Estimates for ideal, clean interfaces

Fm-3m HfB12(111) on P63/mmc NiSb(0001) by ML-r2SCAN+rVV10 => work of separation (WoS) 4.07 J/m²
P-4m2 Si3Ge(110) [diamond structure (100)] on P63/mmc MoS2(0001) by ML-r2SCAN+rVV10 => work of separation (WoS) 0.21 J/m²
P63/mmc Ti2AlN(0001) on P6/mmm NbB2(10-11) by ML-r2SCAN+rVV10 => work of separation (WoS) 4.64 J/m²
P63/mmc Zn(0001) on R-3m Bi3Se4(0001) by ML-r2SCAN+rVV10 => work of separation (WoS) 0.41 J/m²
Pm-3m ZrRh3 (110) on a Pm-3m TiRe (100) substrate by ML-r2SCAN+rVV10 => work of separation (WoS) 5.42 J/m²
Pm-3m LaPd3 (100) on a Pnnm PtGe2 (010) substrate by ML-r2SCAN+rVV10 => work of separation (WoS) 3.05 J/m²
Ta (110) on top of SnO2-terminated BaSnO3 (001) by ML-r2SCAN+rVV10 (remark: this method failed a lab check: a work of adhesion's change between two substrates) => interfacial cleavage energy 3.42 J/m²
Pm-3m TbHg (111) on a Pnnm FeAs2 (001) substrate by ML-r2SCAN+rVV10 (remark: this method failed a lab check: work of separation) => work of separation (WoS) 2.86 J/m²
R-3m KErS2 (0001) on a P63/mmc Al5C3N (0001) substrate by ML-r2SCAN+rVV10 => work of separation (WoS) 0.28 J/m²
Pnma TiSi (110) on a Cmcm ZrGe2 (001) substrate by ML-r2SCAN+rVV10 => work of separation (WoS) 2.08 J/m²
Fm-3m Co(111) on Fm-3m LaMg3(110) by ML-r2SCAN+rVV10 => work of separation (WoS) 3 J/m²
R-3c AlF3 (01-12) on a P42/mnm MgTa2O6 (101) substrate by ML-r2SCAN+rVV10 => work of separation (WoS) 1.73 J/m²
R-3m PtCoO2(01-12) on I-42m Cu2ZnGeS4(001) by ML-r2SCAN+rVV10 (remark: this method failed a lab check: work of separation) => work of separation (WoS) 0.76 J/m²
P63/mmc Tc (10-10) on a Pm-3m MgPd (111) substrate by ML-r2SCAN+rVV10 => work of separation (WoS) 3.31 J/m²
Ni (001) on top of B-terminated TaB2 (0001) by ML-r2SCAN+rVV10 (remark: this method has passed no lab check, and failed one on pairs that react) => interfacial cleavage energy 4.69 J/m²
Fm-3m VN (100) on a Fm-3m Fe3Si (111) substrate by ML-r2SCAN+rVV10 => work of separation (WoS) 2.76 J/m²